{"formula": "film of LaOS(110) on MoSe2(0001)", "xc": "ML-r²SCAN+rVV10", "remark": "this method failed a lab check", "work of separation per unit area [J m-2]": 0.4}
{"formula": "film of Cu(100) on InGaZnO4(11-20)", "xc": "ML-r²SCAN+rVV10", "remark": "this method failed a lab check", "work of separation per unit area [J m-2]": 1.5}
{"formula": "P-3m1 HfS2(0001) on P-3m1 SrZn2P2(0001), fit 2", "xc": "ML-r²SCAN+rVV10", "remark": "this method failed a lab check", "work of separation per unit area [J m-2]": 0.4}
{"formula": "R-3m RbErS2(10-14) on Ibam Ba2ZnAs2(010)", "xc": "ML-r²SCAN+rVV10", "remark": "this method failed a lab check", "work of separation per unit area [J m-2]": 0.6}